Compound & Symmetry & Theory & α_el [Å³ per formula unit] \\
\hline
CsIn5Te8 & C2/m & ML-DFT (r2SCAN) & 85 \\
O5PSb & P212121 & ML-hybrid DFT (HSE06) & 8 \\
Ba2O21Ta6Te2 & C2/m & ML-DFT (r2SCAN) & 56 \\
Se3Te & Pnma & ML-DFT (r2SCAN) & 21 \\
O7P2Rb4 & P63/mmc & ML-hybrid DFT (HSE06) & 17 \\
Rb2NiO3 & Cmcm & ML-hybrid DFT (HSE06) & 12 \\
Ba2ZnGe2O7 & P-421m & ML-DFT (r2SCAN) & 19 \\
GeO10S2Sr2 & P1 & ML-DFT (r2SCAN) & 17 \\
CdMgS2 (cadmium magnesium sulfide) & I-42d & ML-DFT (r2SCAN) & 12 \\
CsCa2NO23 & R3m & ML-DFT (PBEsol) & 35 \\
BiSeS5 & P1 & ML-r2SCAN and r2SCAN+rVV10 & 31 \\
Te3S2 & P3221 & ML-hybrid DFT (HSE06) & 29 \\